Machine-learning estimates for real and hypothetical materials

- HfCo5 (space group P21): ML-r²SCAN estimated band gap 0.00 eV
- MgIrO(PO$_4$)·2H$_2$O (space group Cmce): ML-r2SCAN+U estimated band gap 3.13 eV